# ML estimates for materials that may not exist (not simulated directly)

Compound	Functional	Remark	Result
F-43m AlSb(110) on P63mc GaN(10-10), fit 2	ML-r2SCAN+rVV10 with HSE06 band edges	-	valence band lineup (AlSb measured from GaN) 1.76 eV
non-crystalline Co (density 3.219 g/cm³)	ML-r2SCAN+rVV10	a learned potential made the glass	elastic modulus 310 GPa